Machine-learning estimates, not calculations

At the ML-HSE06 level, As on Y's site next to Ge on Y's site in cubic Y2O3 shows a fixed-charge binding energy for As_Y(0) + Ge_Y(-1) → As_Y–Ge_Y(-1) of 0.82 eV.